Estimated by a model fitted to DFT

{"compound": "orthorhombic W2C(101)/monoclinic As2Te3(001) junction", "method": "ML-predicted r2SCAN+rVV10", "remark": "this method failed a lab check: work of separation", "work per unit area to separate the interface into two free surfaces [J/m²]": 2.71}
{"compound": "tetragonal Sn(110)/rhombohedral Bi2Se3(0001) junction", "method": "ML-predicted r2SCAN+rVV10", "remark": "this method failed a lab check: work of separation", "work per unit area to separate the interface into two free surfaces [J/m²]": 0.37}
{"compound": "cubic LaMg2(100)/orthorhombic YF3(010) junction", "method": "ML-predicted r2SCAN+rVV10", "remark": "this method failed a lab check: work of separation", "work per unit area to separate the interface into two free surfaces [J/m²]": 0.64}
{"compound": "orthorhombic AlGaN2(100) [wurtzite (11-20)]/α-BiTaO4(010) junction", "method": "ML-predicted r2SCAN+rVV10", "work per unit area to separate the interface into two free surfaces [J/m²]": 1.79}
{"compound": "tetragonal TiAl(001)/NaCl-type NdTe(100) junction", "method": "ML-predicted r2SCAN+rVV10", "work per unit area to separate the interface into two free surfaces [J/m²]": 2.26}
{"compound": "monoclinic Ta2Te3(20-1)/cubic Co2MnGa(110) junction", "method": "ML-predicted r2SCAN+rVV10", "work per unit area to separate the interface into two free surfaces [J/m²]": 1.12}
{"compound": "R-3c Ga2O3(10-11) on P3121 BeF2(10-10)", "method": "ML-predicted r2SCAN+rVV10", "work per unit area to separate the interface into two free surfaces [J/m²]": 1.39}
{"compound": "SnSe(100) (Pnma)/tetragonal CdAs2(100) junction", "method": "ML-predicted r2SCAN+rVV10", "work per unit area to separate the interface into two free surfaces [J/m²]": 0.59}